Estimated by a model fitted to DFT

| Crystal | Functional | Remark | W_sep [J/m2] |
|---|---|---|---|
| tetragonal TiAl₃ (101)/orthorhombic RuAl₂ (111) | surrogate r2SCAN+rVV10 | this method failed a lab check: work of separation | 3.26 |
| P4/mmm CuAu(001) on P6/mmm YSi2(11-20) | surrogate r2SCAN+rVV10 | - | 2.75 |
| La (111)/LaInO₃ (001) | surrogate r2SCAN+rVV10 | this method failed a lab check: a work of adhesion's change between two substrates | 3.04 |
| Zr (0001)/Ta-terminated Ta₂B (001) | surrogate r2SCAN+rVV10 | this method has passed no lab check, and failed one on pairs that react | 4.02 |
| R-3m RbLuSe2(10-14) on I-42d ZnSnSb2(110) | surrogate r2SCAN+rVV10 | - | 0.46 |
| orthorhombic CoB (001)/cubic PdCu₃ (110) | surrogate r2SCAN+rVV10 | - | 3.68 |
| cubic BaMoO₃ (110)/cubic NdPt₂ (100) | surrogate r2SCAN+rVV10 | - | 2.06 |
| TiSi₂ (021) [Cmcm]/cubic FeNi₃ (110) | surrogate r2SCAN+rVV10 | - | 4.35 |
| cubic Al (100)/tetragonal WB (112) | surrogate r2SCAN+rVV10 | - | 3 |
| Ag (111)/Ta₂C (0001) | surrogate r2SCAN+rVV10 | this method has passed no lab check, and failed one on pairs that react | 3.28 |
| RuAl (110)/Na₂O (111) | surrogate r2SCAN+rVV10 | this method failed a lab check: a work of adhesion's change between two substrates | 0.59 |
| cubic LiGa (111)/tetragonal NbPd₃ (112) | surrogate r2SCAN+rVV10 | - | 1.98 |